Estimated by a model fitted to DFT

At the surrogate r2SCAN+rVV10 level, an orthorhombic SrCaSi(001)/rhombohedral NaYS<sub>2</sub>(10-14) stack shows a work of interfacial separation of 0.9 J m⁻².